# Surrogate-model predictions (not simulated directly)

We ran ML-r2SCAN+rVV10 with HSE06 band edges on Y on Se's site in Zn2TeSe in P3m1 (in the growth that favours it most) (remark: further charges may be stable) and found that its defect formation enthalpy with the Fermi energy at midgap is 2.7 eV.

We ran ML-r2SCAN with HSE06 band edges on an O vacancy defect in NaTaO3 in R-3 (in the growth environment that most promotes this defect) (remark: further charges may be stable) and found that its defect formation enthalpy with the Fermi energy at midgap is 0.1 eV.

When an Ac vacancy defect in MgAc2O4 in P4_122 (in the growth environment that most promotes this defect) is calculated with ML-r2SCAN with HSE06 band edges (remark: further charges may be stable), the defect formation enthalpy with the Fermi energy at midgap is 1.1 eV.

When substitutional N on the O site in Li2MgFeSi5O13 in P-1 (in the growth environment that most promotes this defect) is calculated with ML-r2SCAN with HSE06 band edges (remark: further charges may be stable), the defect formation enthalpy with the Fermi energy at midgap is 1.3 eV.

We ran an ML model of the study of a defect (r2SCAN, against HSE06's band edges) on Ir on Ge's site in Cu6GeMoS8 in P63mc (remark: further charges may be stable) and found that its defect formation energy E_f (EF at midgap, most favorable chemical potentials) is 1.5 eV.

We ran ML-r2SCAN with HSE06 band edges on substitutional La on the Ba site in BaTi2O5 in Pnma (in the growth environment that most promotes this defect) (remark: further charges may be stable) and found that its defect formation enthalpy with the Fermi energy at midgap is -1.4 eV.

When Li at an interstitial site in Sr3Ga3SbSi2O14 in P321 is calculated with an ML model of the study of a defect (r2SCAN, against HSE06's band edges) (remark: further charges may be stable), the defect formation energy E_f (EF at midgap, most favorable chemical potentials) is 0.4 eV.

We ran ML-r2SCAN with HSE06 band edges on substitutional Fe on the Ag site in AlZnAgHg2S5 in C2/c (in the growth environment that most promotes this defect) (remark: further charges may be stable) and found that its defect formation enthalpy with the Fermi energy at midgap is 0.1 eV.

When substitutional Al on the Zr site in zircon-type ZrSiO4 is calculated with an ML model of the study of a defect (r2SCAN, against HSE06's band edges, with one trapped carrier's self-interaction removed) (remark: further charges may be stable), the defect formation energy E_f (EF at midgap, most favorable chemical potentials) is 1.9 eV.

When substitutional F on the O site in LiPaO3 in R3c (in the growth environment that most promotes this defect) is calculated with ML-r2SCAN with HSE06 band edges (remark: further charges may be stable), the defect formation enthalpy with the Fermi energy at midgap is -0.8 eV.

When Li on Sr's site in Sr2Al2O5 in Ima2 (in the growth that favours it most) is calculated with ML-r2SCAN with HSE06 band edges (remark: further charges may be stable), the defect formation enthalpy with the Fermi energy at midgap is 0.4 eV.

When the In self-interstitial in In2S3 in Cc (in the growth environment that most promotes this defect) is calculated with ML-r2SCAN with HSE06 band edges (remark: further charges may be stable), the defect formation enthalpy with the Fermi energy at midgap is 0.6 eV.

We ran ML-r2SCAN with HSE06 band edges on Cl on O's site in C6H10O5 in C2 (in the growth that favours it most) (remark: further charges may be stable) and found that its defect formation enthalpy with the Fermi energy at midgap is 2.3 eV.

When substitutional Cu on the Ti site in BaTiO3 in P4mm is calculated with an ML model of the study of a defect (r2SCAN, against HSE06's band edges) (remark: further charges may be stable), the defect formation energy E_f (EF at midgap, most favorable chemical potentials) is 0.2 eV.

We ran ML-r2SCAN with HSE06 band edges on a Mo vacancy defect in Ba2MnMoO6 in Fm-3m (in the growth environment that most promotes this defect) (remark: further charges may be stable) and found that its defect formation enthalpy with the Fermi energy at midgap is 3.3 eV.

When substitutional Mg on the Li site in LiPrO2 in P2_1/c (in the growth environment that most promotes this defect) is calculated with ML-r2SCAN with HSE06 band edges (remark: further charges may be stable), the defect formation enthalpy with the Fermi energy at midgap is -0.6 eV.

When substitutional P on the Cr site in RbCrO3Cl in P2_1/c (in the growth environment that most promotes this defect) is calculated with ML-r2SCAN with HSE06 band edges (remark: further charges may be stable), the defect formation enthalpy with the Fermi energy at midgap is 1.6 eV.

We ran ML-r2SCAN with HSE06 band edges on the Ta self-interstitial in Ba2TaN3 in C2/c (in the growth environment that most promotes this defect) (remark: further charges may be stable) and found that its defect formation enthalpy with the Fermi energy at midgap is 2.7 eV.

We ran ML-r2SCAN+rVV10 with HSE06 band edges on substitutional S on the Se site in CdIn4P4Se in R3m (in the growth environment that most promotes this defect) (remark: further charges may be stable) and found that its defect formation enthalpy with the Fermi energy at midgap is -0.1 eV.

We ran ML-r2SCAN with HSE06 band edges on As on O's site in CuInO2 in R-3m (in the growth that favours it most) (remark: further charges may be stable) and found that its defect formation enthalpy with the Fermi energy at midgap is 4.9 eV.

When Fe at an interstitial site in ZnS in P6_3mc is calculated with an ML model of the study of a defect (r2SCAN, against HSE06's band edges) (remark: further charges may be stable), the defect formation energy E_f (EF at midgap, most favorable chemical potentials) is 2.5 eV.

When Er on Ga's site in AgHg2GaSe4 in I-42m (in the growth that favours it most) is calculated with ML-r2SCAN+rVV10 with HSE06 band edges (remark: further charges may be stable), the defect formation enthalpy with the Fermi energy at midgap is 1.1 eV.

We ran ML-r2SCAN+rVV10 with HSE06 band edges on a Sr-on-Sn antisite defect in Sr2SnSe3 in Immm (in the growth environment that most promotes this defect) (remark: further charges may be stable) and found that its defect formation enthalpy with the Fermi energy at midgap is -0.1 eV.

When a S vacancy defect in HgZn3S4 in P-43m (in the growth environment that most promotes this defect) is calculated with ML-r2SCAN+rVV10 with HSE06 band edges (remark: further charges may be stable), the defect formation enthalpy with the Fermi energy at midgap is 1.9 eV.

We ran ML-r2SCAN+rVV10 with HSE06 band edges on substitutional F on the S site in WTcS4 in Amm2 (in the growth environment that most promotes this defect) (remark: further charges may be stable) and found that its defect formation enthalpy with the Fermi energy at midgap is 1.4 eV.

When an O vacancy defect in Ba2PbPoO6 in R-3 (in the growth environment that most promotes this defect) is calculated with ML-r2SCAN with HSE06 band edges (remark: further charges may be stable), the defect formation enthalpy with the Fermi energy at midgap is 0.8 eV.

When substitutional O on the F site in SrF2 in P4_2/mnm (in the growth environment that most promotes this defect) is calculated with ML-r2SCAN with HSE06 band edges (remark: further charges may be stable), the defect formation enthalpy with the Fermi energy at midgap is 1.6 eV.

We ran ML-r2SCAN with HSE06 band edges on substitutional S on the O site in Y3Ga3Rh2O12 in I-4 (in the growth environment that most promotes this defect) (remark: further charges may be stable) and found that its defect formation enthalpy with the Fermi energy at midgap is 3.2 eV.

We ran ML-r2SCAN with HSE06 band edges on S on P's site in Si3P4 in P-43m (in the growth that favours it most) (remark: further charges may be stable) and found that its defect formation enthalpy with the Fermi energy at midgap is 0.6 eV.

When substitutional F on the Te site in CdMg2Te3 in Fdd2 is calculated with an ML model of the study of a defect (r2SCAN, against HSE06's band edges, with one trapped carrier's self-interaction removed) (remark: further charges may be stable), the defect formation energy E_f (EF at midgap, most favorable chemical potentials) is 1.7 eV.

We ran an ML model of the study of a defect (r2SCAN+rVV10, against HSE06's band edges) on substitutional F on the O site in C12H14N4O4 in P-1 (remark: further charges may be stable) and found that its defect formation energy E_f (EF at midgap, most favorable chemical potentials) is 1.6 eV.

When substitutional F on the O site in C10H9ClN4OS in P-1 (in the growth environment that most promotes this defect) is calculated with ML-r2SCAN with HSE06 band edges (remark: further charges may be stable), the defect formation enthalpy with the Fermi energy at midgap is 1.5 eV.